These calculated values have been blurred a little, so none is exact.

Within the approximate r²SCAN approximation, the lowest obtained energy ΔE$_{min}$ at 4.5 Å defect spacing and charge +2, measured from the closest-pair configuration for V$_{\mathrm{N}}$-C$_{\mathrm{N}}$ in wurtzite GaN (P6$_{3}$mc) takes the value about 0.58 eV.
As for Cl on O's site next to Mg on Al's site in α-Al2O3 (R-3c), the lowest obtained energy ΔE$_{min}$ at 3.56 Å defect spacing and charge 0, measured from the closest-pair configuration with approximate r²SCAN comes out at 0.18 eV.
For Nb$_{\mathrm{W}}$-N$_{\mathrm{S}}$ in 2H-S$_{2}$W, we find the approximate r²SCAN lowest obtained energy ΔE$_{min}$ at 5.06 Å defect spacing and charge -2, measured from the closest-pair configuration to be 0.1 eV.
With exchange and correlation described by approximate r²SCAN, the lowest obtained energy ΔE$_{min}$ at 3.73 Å defect spacing and charge -2, measured from the closest-pair configuration for V$_{\mathrm{Ga}}$-S$_{\mathrm{N}}$ in wurtzite GaN (P6$_{3}$mc) (remark: S_N–v_Ga can rearrange into a lower defect) is about 1.9 eV.
